A fitted model's guesses for real and hypothetical materials (not calculations):

Calculations on Ba$_{3}$Pt/a-ZrO$_{2}$ with ML-r2SCAN (remark: a learned potential made the glass; this method failed a lab check) yield an EWF of 3.53 eV. With ML-r2SCAN, we obtain for crystalline HfZn/a-HfO$_{2}$ (remark: a learned potential made the glass; this method failed a lab check) an EWF of 3.60 eV. Calculations on MoSn/a-HfO$_{2}$ with ML-r2SCAN (remark: a learned potential made the glass; this method failed a lab check) yield an EWF of 4.29 eV. With ML-r2SCAN, we obtain for Al$_{3}$Au/a-Al$_{2}$O$_{3}$, with 4.5 O/nm² at the interface (remark: a learned potential made the glass; this method failed a lab check) an EWF of 3.60 eV. Calculations on HfMn/a-Al$_{2}$O$_{3}$, with 7 O/nm² at the interface with ML-r2SCAN (remark: a learned potential made the glass; this method failed a lab check) yield an EWF of 3.80 eV. Calculations on crystalline MoWC2 on amorphous Al2O3 with 4.5 O/nm² between them with ML-r2SCAN (remark: a learned potential made the glass; this method failed a lab check) yield an EWF of 4.64 eV. With ML-r2SCAN, we obtain for crystalline Ta$_{3}$HfN$_{4}$/a-HfSiO$_{4}$, with 2 O/nm² at the interface (remark: a learned potential made the glass; this method failed a lab check) an EWF of 5.40 eV. With ML-r2SCAN, we obtain for largely disordered SbW/a-HfO$_{2}$, with 4.5 O/nm² at the interface (remark: a learned potential made the glass; this method failed a lab check) an EWF of 4.64 eV. Calculations on crystalline SiRh/a-HfSiO$_{4}$ with ML-r2SCAN (remark: a learned potential made the glass; this method failed a lab check) yield an EWF of 4.62 eV. With ML-r2SCAN, we obtain for Ni3V on amorphous SiO2 (remark: a learned potential made the glass; this method failed a lab check) an EWF of 4.32 eV. With ML-r2SCAN, we obtain for largely disordered PdTi on amorphous HfO2 with 2 O/nm² between them (remark: a learned potential made the glass; this method failed a lab check) an EWF of 3.83 eV. Calculations on Au$_{3}$Pt/a-ZrO$_{2}$ with ML-r2SCAN (remark: a learned potential made the glass; this method failed a lab check) yield an EWF of 4.97 eV. Calculations on NbSi$_{3}$/a-HfO$_{2}$, with 4.5 O/nm² at the interface with ML-r2SCAN (remark: a learned potential made the glass; this method failed a lab check) yield an EWF of 3.91 eV. With ML-r2SCAN, we obtain for Ga$_{3}$Cu/a-HfO$_{2}$, with 7 O/nm² at the interface (remark: a learned potential made the glass; this method failed a lab check) an EWF of 4.46 eV. With ML-r2SCAN, we obtain for Pd$_{3}$Mo/a-ZrO$_{2}$ (remark: a learned potential made the glass; this method failed a lab check) an EWF of 4.57 eV. With ML-r2SCAN, we obtain for AgCd on amorphous HfO2 (remark: a learned potential made the glass; this method failed a lab check) an EWF of 3.89 eV. Calculations on Ru$_{3}$Tl/a-HfO$_{2}$ with ML-r2SCAN (remark: a learned potential made the glass; this method failed a lab check) yield an EWF of 4.17 eV. With ML-r2SCAN, we obtain for largely disordered IrMg on amorphous ZrO2 (remark: a learned potential made the glass; this method failed a lab check) an EWF of 3.91 eV. Calculations on crystalline YZrN$_{2}$/a-Al$_{2}$O$_{3}$ with ML-r2SCAN (remark: a learned potential made the glass; this method failed a lab check) yield an EWF of 3.07 eV. Calculations on crystalline Zr$_{3}$Tl/a-ZrO$_{2}$, with 4.5 O/nm² at the interface with ML-r2SCAN (remark: a learned potential made the glass; this method failed a lab check) yield an EWF of 3.54 eV. Calculations on scandium/a-ZrO$_{2}$ with ML-r2SCAN (remark: a learned potential made the glass; this method failed a lab check) yield an EWF of 3.59 eV. Calculations on Mo$_{3}$Nb/a-HfSiO$_{4}$ with ML-r2SCAN (remark: a learned potential made the glass; this method failed a lab check) yield an EWF of 4.10 eV. With ML-r2SCAN, we obtain for largely disordered PbTa/a-HfSiO$_{4}$, with 2 O/nm² at the interface (remark: a learned potential made the glass; this method failed a lab check) an EWF of 4.42 eV. Calculations on Co$_{3}$Zr/a-ZrO$_{2}$ with ML-r2SCAN (remark: a learned potential made the glass; this method failed a lab check) yield an EWF of 3.96 eV.